Estimates, from a fitted model

Each compound, then its ML-estimated C11 [gigapascals]
manganese magnesium tantalum oxide Mn₃MgTa₂O₉: 261
aluminum monosulfide: 125
calcium ruthenium fluoride CaRuF₆: 27.9
TbCu₃.₆₆Ga₈.₃₄ intermetallic: 163
WSn2O6: 135
manganese iron oxide Mn₀.₀₂Fe₀.₉₈O: 227
Zr(OsO₄)₂ (P2₁3, no. 198): 189
B2HoNi2Si: 286
ErGaCu₂ intermetallic: 145